# Predictions of a model fitted to DFT for known or invented materials

Calculations on RbGe2Bi3S10 (#166) with ML-r2SCAN+rVV10 shifted to the HSE06 gap yield a direct absorption onset at α = 1 μm⁻¹ of 2.3 eV.